Estimates only: a machine-learned model predicted what each named method would give, and no value below is a calculation or measurement. Some random noise has been added.

Checked the surrogate HSE06 hybrid DFT association energy (neutral defects, energy cost of separating the pair) for Li on La's site next to Ta on La's site in rhombohedral LaAlO3 (R-3c) and got 4.6 eV.
According to surrogate HSE06 hybrid DFT, the binding energy of the complex for neutral pair from neutral constituents (positive = bound) for the N_{i}-Ag_{i} complex in zircon (ZrSiO4) equals 4.3 eV.
The entry for a Cl_i-Cl_i pair in C-type Sc2O3 records the surrogate HSE06 hybrid DFT pairing energy for neutral defects (energy cost of separating the pair) as 0.50 eV.
Surrogate HSE06 hybrid DFT binding energy (positive if they attract) (between neutral defects) for Re incorporated on the Zn sublattice neighboring Au incorporated on the Zn sublattice in zinc telluride: 2.1 eV.
According to surrogate HSE06 hybrid DFT, the binding energy (positive if they attract) (between neutral defects) for Mn on N's site next to interstitial Pt in Si2N2O (Cmc21) equals 5.0 eV.
